Estimated by a model fitted to DFT

monoclinic HfO2, nearest-neighbor pair of a nickel interstitial and tin on the hafnium site by surrogate HSE06 -> complex binding energy for total charge -2 0.6 eV
α-quartz SiO2, complex of a Ba_Si substitution and substitutional germanium on the silicon sublattice by ML-estimated HSE06 -> energy released by the reaction Ba_Si(-1) + Ge_Si(0) → Ba_Si–Ge_Si(-1) 0.29 eV
wurtzite GaN, Sc substituting for Ga immediately neighbouring Y on the Ga sublattice by ML-estimated HSE06 -> binding energy (positive if they attract) (Fermi level at the conduction band's bottom) 0 eV
rhombohedral LaAlO3, substitutional W on the Al sublattice beside Ga at an O site by surrogate HSE06 -> binding energy of the complex formed via Ga_O(-2) + W_Al(+1) → Ga_O–W_Al(-1) 1.59 eV